amorphous Zr0.76Ti0.17Ta0.07O2.04 by ML-r²SCAN+rVV10 (remark: a learned potential made the glass) -> modulus of elasticity 135 GPa
amorphous As0.39Sb0.14Te0.13S0.34 by ML-r²SCAN+D3 (remark: a learned potential made the glass) -> estimated electronic band gap ignoring tail states 1.48 eV
TiN (100)–monolayer Sb2Te3 interface by ML-r²SCAN+rVV10 -> work of adhesion W_adh for rigid separation 0.70 J m⁻²
NaZnF3 [Pm-3m] by ML-HSE06 -> optical dielectric constant 2.08
monolayer GaTe on Ru(10-10) by ML-r²SCAN+rVV10 with HSE06 band edges (remark: this method failed a lab check) -> n-type barrier height 0.83 eV
NaCuZrS3 [Cmcm], substitutional Nb impurity at the Zr site by ML-r²SCAN with HSE06 band edges (remark: further charges may be stable) -> (0/+) donor level above the valence band 0.75 eV
LaZr2Ge9 [R-3m] by ML-r²SCAN -> formation energy -0.34 eV per atom
Zn4SiN4 [P21/m] by ML-r²SCAN -> estimated band gap E_g 1.01 eV